Estimates for ideal, clean interfaces

BaPd (010) (Cmcm)/Ru (0001) (P6₃/mmc)
functional: ML-estimated r2SCAN+rVV10
W_sep: 1.95 J/m^2